Values estimated by a neural network for known or invented materials (not first-principles results).

Sc4SnAs2S (No. 10) | ML-r2SCAN | cell volume per atom: 21 A^3/atom
Ba7Y21Ta8Pt4O8 (No. 8) | ML-r2SCAN+rVV10 | cell volume per atom: 24 A^3/atom
K3TaO4 (No. 62) | ML-r2SCAN | cell volume per atom: 19 A^3/atom
PdRu2 (No. 63) | ML-PBEsol | cell volume per atom: 14 A^3/atom
GeSeTe (Pmmn) | ML-r2SCAN | cell volume per atom: 29 A^3/atom
AlPt2P (Pnma) | ML-r2SCAN | cell volume per atom: 16 A^3/atom
ScHf3As4 (No. 139) | ML-r2SCAN | cell volume per atom: 20 A^3/atom
KCo3Cu2Ir2O12 (No. 123) | ML-r2SCAN+U | cell volume per atom: 11 A^3/atom
Mn4In2NiAgC2 (Cmmm) | ML-r2SCAN | cell volume per atom: 13 A^3/atom
FePd2Si4 (No. 166) | ML-r2SCAN | cell volume per atom: 15 A^3/atom
YTaF8 (No. 4) | ML-r2SCAN+rVV10 | cell volume per atom: 13 A^3/atom
PdSc2O4 (No. 130) | ML-r2SCAN0 | cell volume per atom: 12 A^3/atom